Values estimated by a neural network for real and hypothetical materials (not calculations).

CrNbSe5 in P21/m by ML-r²SCAN -> predicted band gap 0.00 eV
Sr4Lu2In2Se5S5 in Pbcm by ML-r²SCAN -> predicted band gap 1.86 eV
monoclinic La₄Si₂C in C2/m, monoclinic by ML-r²SCAN -> predicted band gap 0.00 eV
trigonal Sc₂Sb₂B₃N₃Te₆ in P3, trigonal by ML-rev-vdW-DF2 -> predicted band gap 0.23 eV
cubic NbNi₄Rh in F4̄3m, cubic by ML-r²SCAN -> predicted band gap 0.00 eV
Li5Ni12Ag5Bi2 in C2/m by ML-r²SCAN -> predicted band gap 0.00 eV
monoclinic GeSi₃H₂Br₂ in Pm, monoclinic by ML-r2SCAN+rVV10 -> predicted band gap 1.68 eV
tetragonal Y₂CrGa₃Co₃Si₄ in P4mm, tetragonal by ML-r²SCAN -> predicted band gap 0.00 eV
Nb14WCo in P4/mmm by ML-r²SCAN -> predicted band gap 0.00 eV
rhombohedral MgTi₂VN₄ in R3̄m, rhombohedral by ML-PBEsol -> predicted band gap 0.00 eV
Ba4Cd2As2Te3 in P-3m1 by ML-r2SCAN+rVV10 -> predicted band gap 0.95 eV
Cs2TeI4 in P-1 by ML-r2SCAN+rVV10 -> predicted band gap 1.75 eV
orthorhombic ScTi₅Ir₆ in Immm, orthorhombic by ML-r²SCAN -> predicted band gap 0.00 eV
monoclinic MnSn₂(BO₃)₂ in C2/m, monoclinic by ML-r2SCAN+U -> predicted band gap 1.99 eV
hexagonal RbWO₃F in P6̄, hexagonal by ML-r²SCAN -> predicted band gap 3.66 eV
WCoOs in P-3m1 by ML-r²SCAN -> predicted band gap 0.00 eV
Ti14Al15GaFe4Au21 in R-3m by ML-r²SCAN -> predicted band gap 0.00 eV
Ca2AgIr2 in C2 by ML-r²SCAN -> predicted band gap 0.00 eV
La2Cu3Al5 in P63/mmc by ML-r²SCAN -> predicted band gap 0.00 eV
monoclinic Zr₄Co₅W in C2/m, monoclinic by ML-PBEsol -> predicted band gap 0.00 eV
orthorhombic NiW₂O₆ in Pnnm, orthorhombic by ML-r2SCAN+U+rVV10 -> predicted band gap 1.14 eV
Cs2TlCrCl4F2 in Fm-3m by ML-r2SCAN+U+rVV10 -> predicted band gap 2.91 eV
monoclinic Ta₄VCr₃Ge₃Mo in Pm, monoclinic by ML-r²SCAN -> predicted band gap 0.00 eV
hexagonal KCr₃Se₃ in P6₃/m, hexagonal by ML-TASK -> predicted band gap 1.26 eV